Compound & Symmetry & System & Functional & Remark & Result \\
\hline
Zn$_6$AsP$_3$ & P-3m1, no. 164 & (0001) facet & ML-DFT-r2SCAN & - & ionization energy 4.43 eV \\
Ti$_{10}$Sn$_6$Sb & P-31m, no. 162 & - & ML-DFT-r2SCAN & - & energy of formation -0.46 eV/atom \\
Li8Ta9N18 & C2/m & (100) surface & ML-DFT-r2SCAN & - & surface energy 0.97 J/m2 \\
Hf5Ge3 on AlN(000-1) & - & - & ML-r2SCAN with HSE06 band edges & this method failed a lab check & electron barrier 2.62 eV \\